ML-r²SCAN+rVV10 predicts that amorphous Nb80Mg12Hf8 oxide (remark: a learned potential made the glass) has a Young's modulus of 76 GPa. ML-r²SCAN+rVV10 gives CsSeH(211) surface [I4/m] (from the bulk band edges) an ionization energy of 4.5 eV. ML-r²SCAN with HSE06 band edges gives N on O's site in CaBi2O4 [C2/m] (remark: further charges may be stable) a transition level above valence band (0/-1) of 1.4 eV. ML-PBEsol gives Zr<sub>3</sub>SiC<sub>2</sub> [P6<sub>3</sub>/mmc] a phonon-limited resistivity at 300 K of 23 μΩ cm. ML-PBEsol predicts that NbRh<sub>2</sub>AlC<sub>2</sub> [P6<sub>3</sub>/mmc] has a shear modulus of 95 GPa. ML-r²SCAN gives CrTi<sub>2</sub>VN<sub>4</sub>(100) surface [I-4m2] a work function of 3.2 eV. ML-r²SCAN with HSE06's shift gives amorphous Sn43N42W15 oxide (remark: a learned potential made the glass; this method failed a lab check) a predicted Tauc gap of 3.8 eV. ML-r²SCAN gives La<sub>6</sub>Zn<sub>5</sub>Al [Cmmm] a bulk modulus of 49 GPa. ML-r²SCAN predicts that CaAgSn<sub>3</sub>Ge [I4mm] has a plasma frequency of 5.0 eV. ML-r²SCAN+rVV10 predicts that FrCs<sub>2</sub>Bi<sub>6</sub>Cl<sub>21</sub> [P-1] has a shear modulus of 8 GPa. ML-r²SCAN+U gives RbVTeO<sub>6</sub>(011) surface [Ima2] (from the bulk band edges) an ionization energy of 6.2 eV. ML-r²SCAN with HSE06 band edges gives the 4H-SiC(000-1)–BaSi interface (remark: this method failed a lab check) an electron barrier of 2.0 eV.